ML-DFT-r2SCAN predicts that amorphous ZrO2 with a crystalline Cr3Nb metal gate, with 7 interfacial O atoms per nm² (remark: a learned potential made the glass) has an unrelaxed work of separation of 2.9 J/m².

ML-r2SCAN+rVV10 predicts that Na(110) in contact with TiO2(110) (brookite structure) (remark: this method failed a lab check) has an interfacial cleavage energy of 1.4 J/m².

ML-DFT-r2SCAN gives neutral V(N) in monoclinic La5NbN6 [C2/m] (μ_N at the N-rich limit) an energy of formation of 3.0 eV.

ML-r2SCAN+rVV10 gives melt-quenched amorphous Al77H23 (at.%, 2.136 g/cm3) (remark: a learned potential made the glass) a Young's modulus of 89 GPa.

ML-r2SCAN+rVV10 predicts that triclinic Ag2AlSbSe4 [P1] has a G of 11 GPa.

ML-DFT-r2SCAN predicts that amorphous In41Zn39Zr20 oxide (remark: a learned potential made the glass) has a static k value of 17.

ML-DFT-r2SCAN predicts that orthorhombic Li3NbO4 (lithium orthoniobate) [Pnma] (temperature: 300 K) has a lattice thermal conductivity κ_pure of isotopically pure material of 8 W/mK.

ML-DFT-r2SCAN predicts that Sm2Cu2Tl [P4/mbm] has a G of 28 GPa.

ML-r2SCAN+rVV10 predicts that triclinic MnGa4FeS8 [P-1] has a bulk modulus B of 49 GPa.

ML-DFT-r2SCAN predicts that rhombohedral K2LiIrH6 [R-3m] has a bulk modulus B of 25 GPa.

ML-DFT-HSE06 gives Tb(Mg) in tetragonal MgGa2GeP4 [I-4] (remark: further charges may be stable; 4f levels left out) an E(+1/0) - E_VBM of 2.0 eV.

ML-DFT-r2SCAN predicts that amorphous SiO2/HfO2 with an oxide layer of 75% Ca and 25% Tl (remark: a learned potential made the glass; this method failed a lab check; the HfO2 is largely crystalline) has a ΔV_T of -0.97 V.

ML-DFT-r2SCAN gives monoclinic PbYAgS3 [C2/m] an electronic dielectric constant of 8.

an ML model of a learned potential gives amorphous Ge22Ga12Sb7Se38S21 a mass density of 4.3 g/cm³.

ML-r2SCAN with HSE06's shift predicts that melt-quenched amorphous Sn31Ge15Se54 (at.%) (remark: a learned potential made the glass; this method failed a lab check) has an estimated band gap energy by the Tauc method of 1.0 eV.

ML-DFT-r2SCAN predicts that the (411) face of cubic Zn (zinc) [Im-3m] has a work function φ of 4.2 eV.